Machine-learning estimates

Calculations on amorphous Ta69Cr31 oxide with ML-r2SCAN+rVV10 (remark: a learned potential made the glass) yield a formation energy of -2.80 eV/atom.
With ML-r2SCAN+rVV10, we obtain for a-GeO₂-MgO (molar ratio 66:34) (remark: a learned potential made the glass) a formation energy of -2.09 eV/atom.
Calculations on a-Ga₅₈Te₁₆Se₁₄As₁₂ with ML-r2SCAN+rVV10 (remark: a learned potential made the glass) yield a formation energy of -0.23 eV/atom.
Calculations on amorphous Ga64Ge12Te19Si5 with ML-r2SCAN+rVV10 (remark: a learned potential made the glass) yield a formation energy of 0.02 eV/atom.
With ML-r2SCAN+rVV10, we obtain for a-Hf₀.₅₇Zn₀.₁₇La₀.₁₅Si₀.₁₁O₁.₂₈N₀.₃₂ (remark: a learned potential made the glass) a formation energy of -2.99 eV/atom.
Calculations on a-In₂O₃-SiO₂-SnO₂-Ga₂O₃ (molar ratio 41.8:26.9:23.9:7.5) with ML-r2SCAN+rVV10 (remark: a learned potential made the glass) yield a formation energy of -2.03 eV/atom.
With ML-r2SCAN+rVV10, we obtain for amorphous In84H16 at 2.291 g/cm³ (remark: a learned potential made the glass) a formation energy of 0.04 eV/atom.
Calculations on a-Al₂O₃-Y₂O₃ (30 mol% Y₂O₃, balance Al₂O₃) with ML-r2SCAN+rVV10 (remark: a learned potential made the glass) yield a formation energy of -3.43 eV/atom.